Estimated by a model fitted to DFT

| Crystal | Functional | Remark | Interfacial work of separation [J m⁻²] |
|---|---|---|---|
| tetragonal YB₄(001)/fcc Pt(100) | ML-predicted r²SCAN+rVV10 | - | 4.72 |
| tetragonal VNi₃(001)/orthorhombic V₂B₃(010) | ML-predicted r²SCAN+rVV10 | - | 5.12 |
| Fm-3m SrS(100) on P63/mmc SrAgP(10-14) | ML-predicted r²SCAN+rVV10 | - | 0.69 |
| F-43m CdS(110) on P4mm BaTiO3(110) | ML-predicted r²SCAN+rVV10 | - | 1.12 |
| F-43m CdTe(100) on P63/mmc InGaO3(10-12) | ML-predicted r²SCAN+rVV10 | - | 0.69 |
| fcc Al(111)/cubic LaRh₂(110) | ML-predicted r²SCAN+rVV10 | - | 3.54 |
| tetragonal Cu₂ZnSnSe₄(100)/cubic NaCl(100) | ML-predicted r²SCAN+rVV10 | - | 0.16 |
| Ce(001) on PtCoO2(11−20) (delafossite structure) | ML-predicted r²SCAN+rVV10 | this method has passed no lab check, and failed one on pairs that react | 4.6 |
| cubic SrS(100)/orthorhombic PtGeSe(010) | ML-predicted r²SCAN+rVV10 | - | 0.54 |
| trigonal SiTe₂(10-10)/γ′-Cu₃Al(001) | ML-predicted r²SCAN+rVV10 | - | 1.13 |
| rhombohedral PtTe(0001)/cubic Cs₂GeF₆(111) | ML-predicted r²SCAN+rVV10 | this method failed a lab check: work of separation | 0.16 |
| cubic FeCo(110)/trigonal AlPO₄(0001) | ML-predicted r²SCAN+rVV10 | this method failed a lab check: work of separation | 1.41 |
| rock-salt TbTe(100)/hexagonal BeO(10-10) | ML-predicted r²SCAN+rVV10 | this method failed a lab check: work of separation | 0.72 |
| cubic FeCo(110)/monoclinic MgV₂O₆(001) | ML-predicted r²SCAN+rVV10 | this method failed a lab check: work of separation | 1.67 |
| Pnnm PtGe2(110) on Pm-3m HfIr3(100) | ML-predicted r²SCAN+rVV10 | - | 4.05 |
| cubic ScPd₃(111)/L10 MnPt(101) | ML-predicted r²SCAN+rVV10 | - | 3.8 |
| I4/m Nb4N5(001) on Immm V3B4(001) | ML-predicted r²SCAN+rVV10 | - | 2.96 |
| tetragonal Nb₅Si₃(110)/monoclinic MoO₂(10-1) | ML-predicted r²SCAN+rVV10 | - | 3.14 |
| trigonal Ti₃O(0001)/orthorhombic PdGe(101) | ML-predicted r²SCAN+rVV10 | - | 3.86 |
| orthorhombic Co₂Si(001)/β-WP₂(010) | ML-predicted r²SCAN+rVV10 | - | 3.27 |
| orthorhombic VB(010)/α-ThSiO₄(110) | ML-predicted r²SCAN+rVV10 | this method failed a lab check: work of separation | 1.78 |
| Cmcm ScSi(111) on Pnma GdGaO3(100) | ML-predicted r²SCAN+rVV10 | this method failed a lab check: work of separation | 1.54 |
| hexagonal CuScO₂(11-20)/perovskite CaSnO₃(010) | ML-predicted r²SCAN+rVV10 | - | 1.8 |
| I4/mcm CuAl2(211) on P63/mmc Mg(10-11) | ML-predicted r²SCAN+rVV10 | - | 1.84 |